Approximate values from a learned model for possibly hypothetical materials (not first-principles results)

We ran ML-DFT (r2SCAN) on a (10-12) slab of hexagonal lithium iron sulfide (LiFeS<sub>2</sub>) (P6<sub>3</sub>mc, No. 186) and found that its E<sub>surf</sub> is 0.47 J/m^2.
When orthorhombic Cr-Co-Ir compound CrCoIr<sub>2</sub> (102) (Amm2, No. 38) is calculated with ML-DFT (r2SCAN), the E<sub>surf</sub> is 2.61 J/m^2.
We ran ML-DFT (r2SCAN) on a (332) slab of tetragonal lithium boride (Li<sub>2</sub>B) (I4/mcm, No. 140) and found that its E<sub>surf</sub> is 0.55 J/m^2.
We ran ML-DFT (r2SCAN) on a (10-11) slab of hexagonal manganese copper nitride (Mn<sub>3</sub>Cu<sub>5</sub>N) (P-6m2, No. 187) and found that its E<sub>surf</sub> is 1.55 J/m^2.